Surrogate-model predictions

According to ML-predicted HSE06, a complex of the Sb-on-Ge substitution and interstitial C at nearest-neighbour separation in diamond-cubic Ge has a neutral binding energy of 0.56 eV. At the surrogate HSE06 level, substitutional Nb on the Al sublattice next to an O interstitial in wurtzite AlN shows a binding energy (positive if they attract) (between neutral defects) of 3.84 eV. At the ML-predicted HSE06 level, B on La's site next to K on La's site in hexagonal La2O3 shows a Fermi-level-dependent binding energy at the conduction band's bottom of -0.22 eV. According to surrogate HSE06, substitutional B on the Al site and C on the La sublattice side by side in rhombohedral LaAlO3 has a binding energy (positive if they attract) (B_Al(0) + C_La(-3) → B_Al–C_La(-3)) of 0.62 eV. According to estimated HSE06, an interstitial Fe atom immediately neighbouring the La_Ga substitutional defect in GaSb-I has a Fermi-level-dependent binding energy at the conduction band's bottom of 0.16 eV. According to ML-HSE06, O occupying one P site with Zr occupying one Ga site as its nearest neighbour in 3C-GaP has an energy released by the reaction O_P(-1) + Zr_Ga(0) → O_P–Zr_Ga(-1) of 1.18 eV. According to ML-predicted HSE06, Mg on W's site next to Ti on W's site in bulk 2H-WSe2 has a neutral binding energy of 0.66 eV. At the ML-HSE06 level, the H_i-Mn_i complex in zinc-blende CdTe shows a complex binding energy with E_F at the conduction band's bottom of 0.8 eV. At the surrogate HSE06 level, a nearest-neighbor pair of a K_i interstitial and a Se atom occupying an O site in β-Ga2O3 shows a binding energy with the Fermi level at the conduction band's bottom of 0.06 eV. At the ML-HSE06 level, the Mg-on-C substitution and the Cd-on-C substitution on neighbouring sites in diamond shows a neutral complex dissociation energy of 7.64 eV. According to ML-estimated HSE06, the Zr_Sc-Fe_i complex in bixbyite Sc2O3 has a binding energy associated with Zr_Sc(0) + Fe_i(0) → Zr_Sc–Fe_i(0) of 0.49 eV. At the surrogate HSE06 level, the 1NN complex of the As-on-O substitution with the C_i defect in rutile SnO2 (P42/mnm) shows a binding energy for As_O(-1) + C_i(+2) → As_O–C_i(+1) of 1.88 eV. According to surrogate HSE06, a nearest-neighbor pair of a missing Si atom and a S_N substitution in sinoite (Si2N2O) has a binding energy evaluated at the valence band's top of 1.79 eV. At the ML-HSE06 level, a complex of the Ca_Al substitutional defect and a single Ni interstitial at nearest-neighbour separation in α-Al2O3 shows a fixed-charge binding energy for Ca_Al(-1) + Ni_i(-1) → Ca_Al–Ni_i(-2) of 0.09 eV. According to ML-predicted HSE06, Zn at a site normally held by In immediately neighbouring a single Mn interstitial in bixbyite In2O3 (Ia-3) has a reaction energy gain for Zn_In(0) + Mn_i(+3) → Zn_In–Mn_i(+3) of 2.18 eV. According to ML-HSE06, the first-neighbour pair formed by substitutional Na on the Be site and an interstitial K atom in wurtzite BeO has a binding energy of the complex formed via Na_Be(0) + K_i(+1) → Na_Be–K_i(+1) of 0.48 eV.